| Compound | Space group | Method | Optical reflectivity R at 450 nm [%] |
|---|---|---|---|
| CuAg7 | Fm-3m | ML-DFT (r2SCAN) | 69.3 |
| Na2RhH2 | I4/mmm | ML-DFT (r2SCAN) | 26.5 |
| ScHf2Al3 | Imma | ML-DFT (r2SCAN) | 49.6 |
| Nb2Co4Pt | C2/m | ML-DFT (r2SCAN) | 59.0 |
| Yb2MgAl3Ni2 | Cmcm | ML-DFT (r2SCAN) | 53.5 |
| Mn2Y4P3N2 | I4/mmm | ML-r²SCAN+rVV10 | 34.8 |
| La3YSi8Ru6Rh2 | Pmc2_1 | ML-DFT (r2SCAN) | 44.9 |
| Ta2Ir3CuGa4 | P-4m2 | ML-DFT (r2SCAN) | 49.3 |